Estimated by a model fitted to DFT

compound  system  functional  result
3C-SiC  interstitial Sn [0]  ML-estimated r2SCAN  migration barrier 2.24 eV
baddeleyite-type HfO2  Li at an interstitial site with the F interstitial as its nearest neighbour  estimated HSE06  binding energy for F_i(-1) + Li_i(+1) → F_i–Li_i(0) 0.67 eV